Throughout this document, values are a machine-learned model's estimates of what the named functional would produce, not calculations or measurements. Some random noise has been added.

The ML-predicted r²SCAN functional places the segregation energy (best interface site versus semiconductor bulk, negative values favour pile-up) for the Hf$_2$Ga$_3$/Si(110) heterointerface hosting an extra vanadium atom between lattice sites (remark: an idealized interface) at -2.89 eV.
Based on ML-predicted r²SCAN, the bulk-to-interface transfer energy (dopant energy at the best interface site minus that in the semiconductor) for an interface between PtSi (MnP type) and Ge(110) containing the Na interstitial (remark: an idealized interface) is estimated at -1.2 eV.
Result for a monovacancy with three Sn substituted in its first shell in diamond-cubic Ge (Fd-3m) with Cu at an interstitial site attached, ML-predicted HSE level, capture energy (drop in energy on adding one neutral interstitial to the neutral cluster): 2.2 eV.
The ML-predicted HSE prediction for the binding energy (positive if they attract) (between neutral defects) of an O_As-Pd_i pair in CuAu-type In0.5Ga0.5As (modeled as an ordered alloy) is 0.9 eV.
Next is an extra Cl atom between lattice sites held at a vacant site bordered by two Zn in substitutional positions in diamond-cubic germanium (remark: all defects neutral), where ML-predicted HSE puts the interstitial trapping energy at 3.7 eV.
For the Co–Cu complex (Co_{i}–Cu_{Ti}) in rutile O2Ti, the complex binding energy (energy released on pairing) for neutral defects at the ML-predicted HSE level of theory is 4.27 eV.
ML-predicted HSE | a complex of one vacancy and three Al on adjoining lattice sites in diamond-cubic Ge (Fd-3m) with the W_i defect attached | interstitial trapping energy (energy before capture minus energy after, neutral charge states throughout) | about 3.5 eV
For C on O's site next to Ta on In's site in bixbyite In2O3 (Ia-3), the pair binding energy (neutral defects, isolated defects minus complex) at the ML-predicted HSE level of theory is 1.4 eV.
In ML-predicted r²SCAN, the relaxed work of separation (impurity left on the energetically preferred surface) associated with the Al(111)-on-tetragonal zirconia-structured HfO$_2$(101) interface carrying 6.7e14 Cl atoms per square centimetre (remark: not checked against measurements) is 0.6 J/m2.
In this work, the binding energy of the complex (energy released on pairing) for neutral defects for the (Mo_i + O_i) complex in 2H-WSe2 at the ML-predicted HSE level is 1.9 eV.
ML-predicted r²SCAN puts the relaxed work of adhesion for the Au(111)-on-TaSi$_2$(10$\bar{1}$1) interface carrying Mn at a coverage of 1/3 ML (remark: not checked against measurements) at 2.22 J/m2.
For an overlayer of Os(0001) on RuSi(110) with F at 2.4 atoms per nm² at the buried interface (remark: not checked against measurements), we find the ML-predicted r²SCAN relaxed adhesion energy (work per area to split the interface, minimized over which surface keeps the impurity) to be 2.2 J/m2.
We report the ML-predicted r²SCAN interfacial segregation energy (energy at the preferred interface site, taking the semiconductor interior as zero) for an interface between Ga and Si(100) containing an extra Cl atom between lattice sites (remark: an idealized interface) as -4.33 eV.
Checked the ML-predicted r²SCAN best-site segregation energy for a substitutional P atom where V$_3$Si (A15) meets SiGe(100) (remark: an idealized interface) and got about -1.7 eV.
